Output of a DFT surrogate for real and hypothetical materials (not calculations)

ML-r2SCAN+rVV10 and r2SCAN run on tetragonal BeGa2Te4 [I-4] finished: largest harvesting figure = 0.13 GPa
ML-r2SCAN run on tetragonal CaCdSi2As4 [I-4] finished: largest harvesting figure = 12.18 GPa
ML-r2SCAN+rVV10 and r2SCAN run on hexagonal sodium diselenide [P-62m] finished: largest harvesting figure = 0.11 GPa
ML-r2SCAN+rVV10 and r2SCAN run on monoclinic ordered ZnSnSb0.5P1.5 [C2] finished: largest harvesting figure = 0.05 GPa
ML-r2SCAN+rVV10 and r2SCAN run on cubic Ga3CoTe4 [P-43m] finished: largest harvesting figure = 0.21 GPa
ML-r2SCAN+rVV10 and r2SCAN run on In7GaAs8 [F-43m] finished: largest harvesting figure = 0.07 GPa
ML-r2SCAN+rVV10 and r2SCAN run on In3AlSb4 [I-42m] finished: largest harvesting figure = 0.07 GPa
ML-r2SCAN+U and HSE06 run on orthorhombic dicalcium silicate [Pna21] finished: largest harvesting figure = 1.10 GPa
ML-r2SCAN and HSE06 run on Tl2CoSnS4 [Pc] finished: largest harvesting figure = 0.92 GPa
ML-r2SCAN run on orthorhombic Li2VO2N [Cmc21] finished: largest harvesting figure = 8.46 GPa
ML-r2SCAN+rVV10 and r2SCAN run on cubic FeHfTe [F-43m] finished: largest harvesting figure = 1.71 GPa
ML-r2SCAN run on tetragonal Y3Ge6N11 [P4bm] finished: largest harvesting figure = 3.60 GPa
ML-r2SCAN run on monoclinic Gd2AlMoO6 [C2] finished: largest harvesting figure = 1.75 GPa
ML-r2SCAN+rVV10 and r2SCAN run on monoclinic LiTlHPO3 [C2] finished: largest harvesting figure = 0.53 GPa
ML-r2SCAN run on CdBeO2 [I-42d] finished: largest harvesting figure = 14.31 GPa
ML-r2SCAN+rVV10 and r2SCAN run on Li2WS4 [P-42m] finished: largest harvesting figure = 0.16 GPa